ML estimates for possibly hypothetical materials (not first-principles results).

ML-r2SCAN+rVV10 run on amorphous Si0.69Ca0.31O0.69N0.67 (remark: a learned potential made the glass) finished: gravimetric density = 2.86 g/cm³
ML-r2SCAN+rVV10 run on amorphous SnO2–GeO2–MgO (59 mol% SnO2, 23 mol% GeO2, 18 mol% MgO) (remark: a learned potential made the glass) finished: gravimetric density = 5.67 g/cm³
ML-DFT (r2SCAN) run on Sr49Fe40K11 glass (remark: a learned potential made the glass) finished: gravimetric density = 3.57 g/cm³
ML-r2SCAN+rVV10 run on amorphous In17Cu7Se76 (remark: a learned potential made the glass) finished: gravimetric density = 4.97 g/cm³
ML-r2SCAN+rVV10 run on amorphous Hf0.93Zr0.07O0.98N0.68 (remark: a learned potential made the glass) finished: gravimetric density = 9.74 g/cm³
ML-DFT (r2SCAN) run on Ni57Fe16Ta15Co12 glass (remark: a learned potential made the glass) finished: gravimetric density = 10.68 g/cm³
ML-r2SCAN+rVV10 run on amorphous Sb45Si13Te42 (remark: a learned potential made the glass) finished: gravimetric density = 5.48 g/cm³
ML-r2SCAN+rVV10 run on amorphous P43Sb34Ti23 (remark: a learned potential made the glass) finished: gravimetric density = 4.93 g/cm³
ML-r2SCAN+rVV10 run on amorphous Si0.84Ba0.06B0.05La0.05O1.59N0.2 (remark: a learned potential made the glass) finished: gravimetric density = 2.79 g/cm³
ML-r2SCAN+rVV10 run on amorphous Sc2O3–HfO2–TiO2–Y2O3 (22.6 mol% Sc2O3, 31.5 mol% HfO2, 31.5 mol% TiO2, 14.4 mol% Y2O3) (remark: a learned potential made the glass) finished: gravimetric density = 5.62 g/cm³
ML-r2SCAN+rVV10 run on amorphous Si47Mo31Ta22 oxide (remark: a learned potential made the glass) finished: gravimetric density = 4.18 g/cm³
ML-r2SCAN+rVV10 run on amorphous Ge37Si34B24Bi5 oxide (remark: a learned potential made the glass) finished: gravimetric density = 3.01 g/cm³